Estimates, from a fitted model

Columns: ML-estimated optical dielectric constant; ML-estimated Debye θ [K]; ML-estimated linear coefficient of thermal expansion [×10⁻⁶ K⁻¹]
O$_{4}$Sm$_{2}$Zn: 3.99 380 8.9
Cd4Al6SSe12: 5.4 230 7.7
KCoH3 [Pm-3m]: 4.99 390 23.3
HoO$_{3}$Sn: 4.46 350 8.6
Cu$_{3}$Dy$_{6}$Ho$_{2}$O$_{15}$: 4.68 380 8.7
Ca2Cu(FO)2: 3.99 460 16.4
Al0.64In0.052Tl0.078Ga0.23N: 4.74 670 4.3
Cd$_{2.3}$Zn$_{0.7}$As$_{2}$: 15.5 200 13.7
LiAs$_{0.4}$V$_{0.6}$F$_{6}$: 2.18 310 27.0
BaAs0.05P0.95: 7.3 220 14.4
H$_{5}$P: 2.48 230 35.9
H$_{8}$InN$_{4}$Na [P2$_{1}$/c]: 2.67 370 21.8
La2Cr5In3Se15: 10.4 240 11.0
Zn0.3Cd0.7O: 4.72 330 10.0
AsO$_{4}$Tl: 3.84 270 9.4
Br$_{8}$Re$_{3}$: 5.2 120 29.4
Bi0.9Sb0.1F3: 3.42 240 22.1
Al$_{0.64}$Tl$_{0.013}$In$_{0.117}$Ga$_{0.23}$N [P6$_{3}$mc]: 4.61 700 4.3
Rb2ZnSe2O8: 2.57 250 27.2
Br$_{4}$O$_{12}$Sn: 3.60 230 34.5
FeMo$_{2}$RbS$_{8}$: 6.3 200 19.3
EuS0.8O0.2: 6.4 270 15.4
As$_{1.5}$P$_{0.5}$Se$_{3}$ [Pbcn]: 9.6 180 21.0
Cl$_{2}$Ge: 4.44 180 28.2
O$_{4}$SnTe: 4.18 280 12.9
Cd$_{2}$F$_{8}$Pt: 2.53 240 18.5